# Predictions of a model fitted to DFT for materials that may not exist (not first-principles results)

ML-DFT (r2SCAN) run on orthorhombic lead zinc oxide (PbZnO₂) (Pnnm), (111)-oriented surface, from the bulk band edges finished: VBM depth below vacuum = 5.31 eV